Read every value below as a machine-learned estimate of what the stated method would give, not as a calculation or measurement. Some random noise has been added.

The value we adopt for the estimated HSE06 pairing energy (isolated neutral defects minus neutral pair, positive if bound) of a single In atom replacing Hf next to Se on the O sublattice in monoclinic HfO2 is about 1.58 eV.
The table lists the estimated HSE06 defect-pair binding energy (all species neutral, positive for attraction) for Mo at an interstitial site and one vanadium atom in an interstitial position on neighbouring sites in rutile TiO2 as 0.48 eV.
Using estimated r2SCAN, we find that the relaxed separation work for In(101) on TaN-ended Ta2N(-12-11) (ε-Fe2N structure) with Cl at a dose of 6.9e14 cm^-2 between them (remark: not checked against measurements) is 0.0 J/m².
The predicted neutral complex binding energy for a complex of Ca at a site normally held by Si and one S atom in an interstitial position at nearest-neighbour separation in β-Si3N4, using estimated HSE06, is 2.86 eV.
Checked the estimated r2SCAN dopant segregation energy for an extra Ti atom between lattice sites at the Mo3Ga (relaxed from COD 4003990)/Si(001) interface (remark: an idealized interface) and got -3.1 eV.
The value we adopt for the estimated r2SCAN relaxed work of adhesion of Os(0001) on wurtzite-type BeO(11-20) with Cl at an areal density of 8.6 nm^-2 where the two meet (remark: not checked against measurements) is about 0.1 J/m².
Applied to Cu at an interstitial site placed at the Au3Cu (relaxed from COD 1510492)-on-Si(001) interface (remark: an idealized interface), estimated r2SCAN gives the best-site segregation energy as -0.9 eV.
The estimated r2SCAN prediction for the relaxed separation work of K(110) in contact with Si-ended La2SiO5(010) (X1 oxyorthosilicate structure) across an interface containing a sheet density of 2.4e14 Ti atoms per cm² (remark: not checked against measurements) is about 0.29 J/m2.
With estimated HSE06, the binding energy (energy released when two neutral defects form a neutral pair) for a single O adatom and an added Li atom on top of the layer in adjacent positions in the monolayer MoTe2 lattice is 1.0 eV.
The entry for interstitial O at the buried interface of Mo3Ge-covered SiGe(110) (remark: an idealized interface) records the estimated r2SCAN interfacial dopant segregation energy as -0.26 eV.
The estimated HSE06 value of the trapping energy (energy released when the neutral cluster binds one more neutral interstitial) for Fe at an interstitial site held at a vacancy with one Sn on neighbouring lattice sites in germanium is about 3.2 eV.
Estimated HSE06 puts the pair dissociation energy (energy needed to split the neutral pair into isolated neutral defects) for the 1NN complex of Bi on the S sublattice with the Mo vacancy in monolayer MoS2 at about 2.21 eV.
This section concerns a defect pair in bulk 2H-MoS2 with the S vacancy next to interstitial N, whose complex binding energy (sum of the two neutral formation energies minus that of the neutral pair) in estimated HSE06 is about 4.20 eV.
According to estimated HSE06, the defect binding energy (pair and separate parts all uncharged, positive means bound) for a pair of adjacent defects in LaAlO3 (R-3c) comprising the C_i defect and substitutional Fe on the La site equals about 3.6 eV.
Result for a layer of Tl(0001) on a substrate of molybdenum disilicide-type MoSi2(001) with an amount of H equivalent to 1/3 ML sandwiched between them (remark: not checked against measurements), estimated r2SCAN level, relaxed film-substrate work of separation: about 0.8 J/m2.
